Estimated by a model fitted to DFT

ML-estimated DFT-HSE06 run on diamond-cubic Ge (space group Fd-3m), substitutional carbon dopant paired with a substitutional tellurium dopant finished: association energy (C(Ge)^{0} + Te(Ge)^{2+} → (C(Ge)-Te(Ge))^{2+}, positive means attraction) = -0.21 eV
ML-DFT-HSE06 run on tetragonal SrTiO3 (space group I4/mcm), gallium substituting for strontium paired with the oxygen vacancy (remark: shallow levels aren't counted) finished: (1+/3+) CTL above the VBM = 3.12 eV
ML-DFT-HSE06 run on α-quartz SiO2 (space group P3221), interstitial copper paired with interstitial hydrogen (remark: shallow levels aren't counted) finished: (0/2+) CTL above the VBM = 3.42 eV
surrogate DFT-HSE06 run on c-Si, substitutional silver dopant paired with interstitial fluorine finished: association energy (Ag(Si)^{0} + F(i)^{1+} → (Ag(Si)-F(i))^{1+}, positive means attraction) = 0.76 eV
ML-DFT-r2SCAN run on SiC (space group P63mc), Zr migration by the vacancy mechanism, 4H, on Si's site, paired with a vacancy of Si, charge +1 finished: migration barrier = 5.19 eV
estimated DFT-HSE06 run on C (space group Fd-3m), substitutional aluminum dopant paired with interstitial vanadium finished: association energy (Al(C)^{0} + vanadium(i)^{2+} → (Al(C)-vanadium(i))^{2+}, positive means attraction) = 2.32 eV
estimated DFT-HSE06 run on zincblende AlAs (space group F-43m), interstitial potassium paired with interstitial vanadium (remark: shallow levels aren't counted) finished: (2+/3+) CTL below the CBM = 1.79 eV
ML-estimated DFT-HSE06 run on zincblende GaAs (space group F-43m), silicon substituting for gallium paired with interstitial iron finished: association energy (neutral defects, positive means attraction) = 0.08 eV
surrogate DFT-HSE06 run on cuprite Cu2O, interstitial arsenic (As(i)) diffusion, 5+ charge state finished: migration barrier = 1.21 eV
estimated DFT-HSE06 run on beta-Si3N4, rhenium substituting for silicon paired with silicon on the nitrogen site (remark: shallow levels aren't counted) finished: (3+/4+) CTL above the VBM = 0.26 eV
ML-DFT-HSE06 run on InGaZnO4 (space group P2/m), lanthanum substituting for gallium paired with strontium substituting for indium, ordered alloy phase finished: association energy (EF at the CBM, positive means attraction) = 0.04 eV
estimated DFT-HSE06 run on m-HfO2, tellurium substituting for oxygen paired with zirconium substituting for hafnium finished: association energy (neutral defects, positive means attraction) = 0.16 eV
ML-predicted DFT-r2SCAN run on corundum Al2O3, interstitial iodine (I(i)) diffusion, 1+ charge state finished: migration barrier = 1.62 eV
estimated DFT-HSE06 run on zircon (ZrSiO4), aluminum substituting for silicon paired with interstitial sodium (remark: shallow levels aren't counted) finished: (0/1+) CTL above the VBM = 0.33 eV
ML-DFT-r2SCAN run on bixbyite In2O3, indium-vacancy-assisted migration of indium-site strontium, 4- charge state finished: migration barrier = 2.39 eV
surrogate DFT-HSE06 run on wurtzite GaN (space group P63mc), sodium substituting for gallium paired with interstitial potassium finished: association energy (Na(Ga)^{0} + K(i)^{1+} → (Na(Ga)-K(i))^{1+}, positive means attraction) = 0.6 eV
ML-DFT-HSE06 run on 2H-WS2 (space group P63/mmc), O on S's site next to Si on W's site finished: association energy (neutral defects, positive means attraction) = 0.2 eV
surrogate DFT-HSE06 run on beta-Ga2O3 (space group C2/m), molybdenum substituting for gallium paired with the gallium vacancy (remark: shallow levels aren't counted) finished: (1−/0) CTL below the CBM = 1.46 eV
ML-DFT-HSE06 run on h-BN (space group P63/mmc), calcium substituting for boron paired with the boron vacancy finished: association energy (Ca(B)^{1+} + V(B)^{0} → (Ca(B)-V(B))^{1+}, positive means attraction) = 4.65 eV
ML-DFT-HSE06 run on MgO (space group Fm-3m), Mn on Mg's site next to interstitial C finished: association energy (EF at the CBM, positive means attraction) = 0.59 eV
estimated DFT-HSE06 run on sinoite (Si2N2O), niobium substituting for silicon paired with interstitial silicon finished: association energy (Nb(Si)^{1-} + Si(i)^{0} → (Nb(Si)-Si(i))^{1-}, positive means attraction) = 1.58 eV
estimated DFT-HSE06 run on zincblende Si0.5Ge0.5, oxygen substituting for germanium paired with the germanium vacancy, ordered alloy phase (remark: shallow levels aren't counted) finished: (1−/0) CTL above the VBM = 0.62 eV
ML-estimated DFT-HSE06 run on rutile SnO2 (space group P42/mnm), boron substituting for tin paired with antimony substituting for tin finished: association energy (EF at the CBM, positive means attraction) = 0.55 eV
ML-DFT-HSE06 run on monoclinic ZrO2, tantalum substituting for zirconium paired with interstitial iron (remark: shallow levels aren't counted) finished: (2−/1−) CTL above the VBM = 5.12 eV
ML-predicted DFT-HSE06 run on MoS2 (space group P63/mmc), W migration by the interstitial mechanism, bulk 2H, charge +2 finished: migration barrier = 1.38 eV
ML-estimated DFT-HSE06 run on HfSiO4 (space group I41/amd), C on O's site next to interstitial Fe (remark: shallow levels aren't counted) finished: (4+/6+) CTL above the VBM = 1.41 eV
ML-DFT-HSE06 run on alpha-quartz GeO2, cadmium substituting for germanium paired with indium substituting for germanium (remark: shallow levels aren't counted) finished: (0/1+) CTL above the VBM = 0.75 eV
estimated DFT-r2SCAN run on ZnTe (space group F-43m), Nb migration by the vacancy mechanism, zinc-blende, on Zn's site, paired with a vacancy of Zn, charge -2 finished: migration barrier = 1.47 eV
ML-predicted DFT-r2SCAN run on fluorite-type CoSi2, silicon-vacancy-assisted migration of silicon-site oxygen finished: migration barrier = 1.88 eV
surrogate DFT-HSE06 run on anatase TiO2 (space group I41/amd), phosphorus substituting for oxygen paired with the titanium vacancy finished: association energy (Fermi level at the host's own trapped hole's level, positive means attraction) = 2.09 eV
ML-DFT-HSE06 run on wurtzite AlN (space group P63mc), magnesium substituting for aluminum paired with nitrogen on the aluminum site (remark: shallow levels aren't counted) finished: (3−/2−) CTL above the VBM = 4.22 eV
ML-predicted DFT-HSE06 run on zincblende CdTe, interstitial nitrogen (N(i)) diffusion, 1+ charge state finished: migration barrier = 1 eV